Estimated by a model fitted to DFT

We ran ML-estimated HSE06 on interstitially diffusing Mn with charge +4 in GeO2 in P42/mnm (rutile) and found that its migration energy is 1.3 eV.
When interstitially diffusing Bi, q = -1 in cubic BN is calculated with ML-HSE06, the diffusion barrier is 2.46 eV.
When the +1 state of the interstitial Ta atom in ZnTe in F-43m (zinc-blende) is calculated with estimated r2SCAN, the migration energy is 1.32 eV.
When interstitial Ti diffusion in C in Fd-3m (diamond-cubic, charge +2) is calculated with ML-r2SCAN, the rate-limiting migration barrier is 1.89 eV.
We ran ML-estimated r2SCAN on the Ge_C–V_C complex in TiC in Fm-3m (rock-salt) and found that its migration barrier is 4.59 eV.
We ran estimated r2SCAN on Si(O) diffusing via V(O) in charge state -2 in ZrO2 (tetragonal) and found that its migration enthalpy is 3.1 eV.
When molybdenum hopping via vacancies in InP in F-43m (zinc-blende, on In's site, paired with a vacancy of In, charge 0) is calculated with ML-HSE06, the migration barrier is 2.15 eV.
We ran estimated r2SCAN on the 0 state of S interstitial in HfSiO4 in I41/amd (zircon-type) and found that its activation energy for migration is 0.43 eV.
When diffusing In interstitials carrying total charge +1 in ZrSiO4 in I41/amd (zircon-type) is calculated with ML-estimated HSE06, the hopping barrier for long-range diffusion is 0.28 eV.
When interstitial Sn diffusion in WSe2 in P63/mmc (bulk 2H, charge 0) is calculated with ML-r2SCAN, the hopping barrier for long-range diffusion is 1.33 eV.
When substitutional Mn on the Si sublattice diffusing with a Si vacancy in CoSi2 in Fm-3m (fluorite-type) is calculated with estimated r2SCAN, the energy barrier for diffusion (excluding formation) is 1.84 eV.
We ran estimated r2SCAN on Y on the Sn site paired with a Sn vacancy [-5] in rutile SnO2 and found that its migration enthalpy is 2.61 eV.
When the 0 state of Be on interstitial sites in Si (diamond-cubic) is calculated with surrogate HSE06, the rate-limiting migration barrier is 0.66 eV.
We ran surrogate r2SCAN on I in interstitial configuration in the +3 charge state in SiC (3C) and found that its energy barrier for diffusion (excluding formation) is 3.13 eV.
We ran surrogate r2SCAN on P_O–V_O pair with charge -1 in HfO2 in P21/c (monoclinic) and found that its diffusion barrier is 3.14 eV.
When vacancy-assisted Hf on Sc sites (with V_Sc) in the -2 charge state in Sc2O3 in Ia-3 (bixbyite) is calculated with ML-HSE06, the activation energy for migration is 3.18 eV.